At the ML-r2SCAN meta-GGA level, a neutral N vacancy in HfSc2N2 (Immm) (N-rich) shows a formation enthalpy of 4.74 eV. According to ML-r2SCAN meta-GGA, a neutral Ge vacancy defect in orthorhombic Cu₂Ge₃Ga₄ (#64) (Ge-rich regime) has a formation enthalpy of 0.34 eV.